# Values estimated by a neural network for possibly hypothetical materials

Calculations on PbBa$_{2}$TeO$_{6}$ (C2/m) with ML-r²SCAN yield a high-frequency relative permittivity of 4.6.
Calculations on GdAlO$_{3}$ (gadolinium orthoaluminate) (P6$_{3}$/mmc) with ML-r²SCAN yield a high-frequency relative permittivity of 3.8.
With ML-r²SCAN, we obtain for La$_{2}$N$_{2}$S (C2/c) a high-frequency relative permittivity of 9.
With ML-HSE06, we obtain for hexagonal Gd₃ZnAlS₇ (P6₃, #173) a high-frequency relative permittivity of 6.1.
With ML-r²SCAN+U and HSE06, we obtain for Ho$_{2}$FeAlO$_{6}$ (holmium iron aluminum oxide) (P2$_{1}$/c) a high-frequency relative permittivity of 4.3.
Calculations on BaZrAs$_{2}$O$_{8}$ (C2/m) with ML-HSE06 yield a high-frequency relative permittivity of 2.9.
With ML-r²SCAN, we obtain for SrLuF$_{5}$ (strontium lutetium fluoride) (Immm) an optical dielectric constant calculated with r2SCAN of 2.1.
Calculations on Al$_{2}$ZnSe$_{3}$O (P1) with ML-HSE06 yield a high-frequency relative permittivity of 4.9.
With ML-HSE06, we obtain for ZrTi3Ag2Pd2F22 (P21/c) a high-frequency relative permittivity of 2.5.
Calculations on Sr(IO$_{3}$)$_{2}$ (strontium iodate) (Pbcn) with ML-r²SCAN yield an optical dielectric constant calculated with r2SCAN of 3.6.
With ML-r²SCAN, we obtain for Sn$_{6}$FeGe$_{7}$Te$_{14}$ (R3) a high-frequency relative permittivity of 28.
With ML-HSE06, we obtain for Ho$_{3}$VSn$_{2}$O$_{10}$ (holmium vanadium tin oxide) (P$\bar{1}$) a high-frequency relative permittivity of 4.1.